crystal; symmetry; method; result
CaAlF6; R-3m; ML-r2SCAN; reflectance at 550 nm 5 %
Au9InTa2; P4/mmm; ML-r2SCAN; imaginary part of the dielectric constant at a wavelength of 633 nm 18